Estimated by a model fitted to DFT

Task: estimate the ML-r²SCAN+rVV10 result for Zr (0001) on a ZrSi<sub>2</sub> (001) substrate (remark: this method has passed no lab check, and failed one on pairs that react).
Answer: ideal work of separation 3.91 J m-2